Approximate values from a learned model for materials that may not exist (not first-principles results)

- Al0.375Ga0.625As0.5625Sb0.4375–GaAs1−xSbx (x = 0.5) heterointerface grown on InP(001): ML-HSE06 + SOC (remark: this method failed a lab check) CBM of the second layer relative to the first layer -0.29 eV
- GaAs–In0.1875Al0.8125As0.625Sb0.375 heterointerface grown on InP(110): ML-HSE06 + SOC (remark: this method failed a lab check) CBM of the second layer relative to the first layer 0.85 eV
- In0.1875Al0.8125As0.9375P0.0625–InxAl1−xP (x = 0.5) heterointerface grown on GaAs(001): ML-HSE06 + SOC (remark: this method failed a lab check) CBM of the second layer relative to the first layer -0.04 eV
- In0.625Ga0.375As/Al0.625Ga0.375As0.1875Sb0.8125 on GaSb(001): ML-HSE06 + SOC (remark: this method failed a lab check) CBM of the second layer relative to the first layer 1.27 eV
- In0.375Al0.625As0.5625P0.4375–Cd0.375Mg0.625S0.125Se0.6875Te0.1875 heterointerface grown on InP(001): ML-HSE06 + SOC (remark: this method failed a lab check) CBM of the second layer relative to the first layer -0.23 eV
- InxAl1−xAs (x = 0.75)–InxAl1−xAs (x = 0.8125) heterointerface grown on ZnTe(001): ML-HSE06 + SOC (remark: this method failed a lab check) CBM of the second layer relative to the first layer -0.08 eV
- AlSb–InxGa1−xSb (x = 0.8125) heterointerface grown on In0.5Al0.5Sb(110): ML-HSE06 + SOC (remark: this method failed a lab check) CBM of the second layer relative to the first layer -0.74 eV
- ZnSe1−xTex (x = 0.3125)–InxAl1−xP (x = 0.3125) heterointerface grown on GaAs(001): ML-HSE06 + SOC (remark: this method failed a lab check) CBM of the second layer relative to the first layer -0.14 eV
- In0.25Ga0.75As0.125Sb0.875–In0.0625Al0.3125Ga0.625As0.125Sb0.875 heterointerface grown on In0.25Al0.75As(001): ML-HSE06 + SOC (remark: this method failed a lab check) CBM of the second layer relative to the first layer 0.21 eV
- AlxGa1−xSb (x = 0.9375)–In0.1875Ga0.8125As0.25Sb0.75 heterointerface grown on InP(001): ML-HSE06 + SOC (remark: this method failed a lab check) CBM of the second layer relative to the first layer -0.30 eV
- Ge–CdSe1−xTex (x = 0.25) heterointerface grown on GaAs0.625Sb0.375(001): ML-HSE06 + SOC (remark: this method failed a lab check) CBM of the second layer relative to the first layer -0.14 eV
- In0.125Al0.4375Ga0.4375Sb–AlxGa1−xSb (x = 0.75) heterointerface grown on GaSb(001): ML-HSE06 + SOC (remark: this method failed a lab check) CBM of the second layer relative to the first layer 0.09 eV
- ZnTe/In0.1875Al0.8125P on GaAs(110): ML-HSE06 + SOC (remark: this method failed a lab check) CBM of the second layer relative to the first layer -0.38 eV
- InxAl1−xAs (x = 0.8125)–InxGa1−xAs (x = 0.5) heterointerface grown on InP(001): ML-HSE06 + SOC (remark: this method failed a lab check) CBM of the second layer relative to the first layer -0.08 eV
- InxAl1−xP (x = 0.625)–AlAs1−xPx (x = 0.375) heterointerface grown on InP(110): ML-HSE06 + SOC (remark: this method failed a lab check) CBM of the second layer relative to the first layer -0.10 eV
- InxGa1−xN (x = 0.25)–In0.3125Al0.1875Ga0.5N heterointerface grown on In0.1875Al0.8125N(10−10): ML-HSE06 + SOC (remark: this method failed a lab check) CBM of the second layer relative to the first layer 0.05 eV